formula & functional & remark & result \\
\hline
Al0.75Ga0.25P–AlAs0.375P0.625 heterointerface on a (110) Al0.6875Ga0.3125P substrate & ML-HSE06 + SOC & this method failed a lab check & VBO (Al0.75Ga0.25P relative to AlAs0.375P0.625) -0.19 eV \\
GaAs–GaP heterointerface on a (001) GaAs substrate & ML-HSE06 + SOC & this method failed a lab check & VBO (GaAs relative to GaP) 0.28 eV \\
In0.5Ga0.5As0.9375Sb0.0625–In0.6875Ga0.3125Sb heterointerface on a (110) InSb substrate & ML-HSE06 + SOC & this method failed a lab check & VBO (In0.5Ga0.5As0.9375Sb0.0625 relative to In0.6875Ga0.3125Sb) -0.08 eV \\
ZnS–Al0.1875Ga0.8125As0.125P0.875 heterointerface on a (001) AlAs0.8125Sb0.1875 substrate & ML-HSE06 + SOC & this method failed a lab check & VBO (ZnS relative to Al0.1875Ga0.8125As0.125P0.875) -0.97 eV \\
In0.5Ga0.5As/ZnS0.25Se0.75 on Si0.25Ge0.75(001) & ML-HSE06 + SOC & this method failed a lab check & VBO (In0.5Ga0.5As relative to ZnS0.25Se0.75) 1.18 eV \\
In0.125Ga0.875P–Al0.375Ga0.625P heterointerface on a (001) InP substrate & ML-HSE06 + SOC & this method failed a lab check & VBO (In0.125Ga0.875P relative to Al0.375Ga0.625P) 0.16 eV \\
Ge–In0.5Al0.375Ga0.125P heterointerface on a (001) ZnSe substrate & ML-HSE06 + SOC & this method failed a lab check & VBO (Ge relative to In0.5Al0.375Ga0.125P) 1.25 eV \\
In0.8125Al0.1875P–GaSb heterointerface on a (110) In0.1875Al0.1875Ga0.625As substrate & ML-HSE06 + SOC & this method failed a lab check & VBO (In0.8125Al0.1875P relative to GaSb) -1.52 eV \\
Al0.0625Ga0.9375Sb/In0.5Al0.5As0.6875Sb0.3125 on In0.275Al0.725As(001) & ML-HSE06 + SOC & this method failed a lab check & VBO (Al0.0625Ga0.9375Sb relative to In0.5Al0.5As0.6875Sb0.3125) 0.69 eV \\
GaAs0.25Sb0.75–Ge0.9375Sn0.0625 heterointerface on a (110) Ge substrate & ML-HSE06 + SOC & this method failed a lab check & VBO (GaAs0.25Sb0.75 relative to Ge0.9375Sn0.0625) 0.19 eV \\
In0.4375Al0.375Ga0.1875As0.375Sb0.625–MgTe heterointerface on a (110) GaSb substrate & ML-HSE06 + SOC & this method failed a lab check & VBO (In0.4375Al0.375Ga0.1875As0.375Sb0.625 relative to MgTe) 1.10 eV \\
CdSe–In0.6875Ga0.3125As0.5Sb0.5 heterointerface on a (110) InP substrate & ML-HSE06 + SOC & this method failed a lab check & VBO (CdSe relative to In0.6875Ga0.3125As0.5Sb0.5) -1.36 eV \\
In0.4375Al0.5625As/In0.3125Al0.6875As on GaAs(001) & ML-HSE06 + SOC & this method failed a lab check & VBO (In0.4375Al0.5625As relative to In0.3125Al0.6875As) 0.08 eV \\
Hg0.125Mg0.875S0.9375Se0.0625/Si on Ge(110) & ML-HSE06 + SOC & this method failed a lab check & VBO (Hg0.125Mg0.875S0.9375Se0.0625 relative to Si) -1.93 eV \\
InP–In0.1875Al0.8125As0.1875Sb0.8125 heterointerface on a (110) GaSb substrate & ML-HSE06 + SOC & this method failed a lab check & VBO (InP relative to In0.1875Al0.8125As0.1875Sb0.8125) -0.50 eV \\
Mg0.3125Zn0.6875O–In0.125Al0.875N heterointerface on a (10−10) ZnO substrate & ML-HSE06 + SOC & this method failed a lab check & VBO (Mg0.3125Zn0.6875O relative to In0.125Al0.875N) 0.16 eV \\